1. Se₄Sr₂Te (P2₁/m, monoclinic): ML-r2SCAN shifted to the HSE06 gap onset of direct absorption at 1 per μm 1.38 eV
2. Mn₂N₄Y (Cmcm, orthorhombic), (0 1 0)-oriented surface: ML-r2SCAN tensile surface stress averaged over directions 1.24 N/m
3. Co₃MoNi₁₃Rh₃ (P4̄2m, tetragonal): ML-r2SCAN reflectance (650 nm) 69.3 %
4. Co₃LaO₁₂Sr₆ (C2, monoclinic): ML-r2SCAN+U estimated least direct gap 1.45 eV